Machine-learning estimates, not calculations

formula, symmetry, system, theory, result
HfO2, Pca21, S on the O sublattice immediately neighbouring W at a site normally held by Hf, ML-estimated HSE06, binding energy of the +6 complex -0.84 eV
α-Al2O3, R-3c, "nearest-neighbor pair of an extra, interstitial nickel atom and the aluminum vacancy", ML-estimated HSE06, binding energy (positive if they attract) (Fermi level at mid-gap) 3.06 eV